{"compound": "ThO2", "space_group": "Pnma", "system": "(100) surface", "method": "ML-r2SCAN+rVV10", "surface energy [J/m²]": 1.4}
{"compound": "(0001)-oriented hexagonal scandium arsenide surface", "space_group": "#194", "method": "ML-r2SCAN", "surface energy [J/m²]": 1.5}
{"compound": "Ga4CuNiRu", "space_group": "P-6m2", "system": "(10-13) surface", "method": "ML-r2SCAN", "surface energy [J/m²]": 1.3}
{"compound": "(110)-oriented Pu2C3-type lanthanum sesquicarbide surface", "method": "ML-r2SCAN+rVV10", "surface energy [J/m²]": 1.0}
{"compound": "(112)-oriented triclinic Li₂CuPO₄ surface", "space_group": "#1", "method": "ML-r2SCAN", "surface energy [J/m²]": 0.6}
{"compound": "(011)-oriented orthorhombic Y₄Sc₃Au surface", "space_group": "#25", "method": "ML-r2SCAN", "surface energy [J/m²]": 1.1}
{"compound": "(102)-oriented monoclinic LiPt₂Al surface", "space_group": "#4", "method": "ML-r2SCAN", "surface energy [J/m²]": 1.4}
{"compound": "(31-2)-oriented monoclinic Y₄SnS₄ surface", "space_group": "#12", "method": "ML-r2SCAN", "surface energy [J/m²]": 0.6}
{"compound": "(021)-oriented triclinic NbTe₅ surface", "space_group": "#2", "method": "ML-r2SCAN+rVV10", "surface energy [J/m²]": 0.2}
{"compound": "(01-11)-oriented trigonal Ag₂BaTe₂ surface", "space_group": "#164", "method": "ML-r2SCAN", "surface energy [J/m²]": 0.2}
{"compound": "(20-1)-oriented monoclinic Li₂Ta₃N₅ surface", "space_group": "#12", "method": "ML-r2SCAN", "surface energy [J/m²]": 1.2}
{"compound": "(112)-oriented tetragonal Ca₃ScPd₁₂ surface", "space_group": "#123", "method": "ML-r2SCAN", "surface energy [J/m²]": 1.3}